Surrogate-model predictions

Calculations on AgMg(110) on GeO2(0001) (quartz structure) with ML-estimated r2SCAN+rVV10 (remark: this method failed a lab check: a work of adhesion's change between two substrates) yield a work of separation of 0.58 J/m².